Output of a DFT surrogate for materials that may not exist (not calculations).

Crystal, Functional, Remark, Result
"Ge–Si0.84375Ge0.125Sn0.03125 heterointerface, pseudomorphic on Si0.75Ge0.25(001)", ML-HSE06 + spin-orbit coupling, this method failed a lab check, VBO (Ge relative to Si0.84375Ge0.125Sn0.03125) 0.79 eV
crystalline V3Ag on amorphous ZrO2, ML-r²SCAN, a learned potential made the glass; this method failed a lab check, effective work function 3.72 eV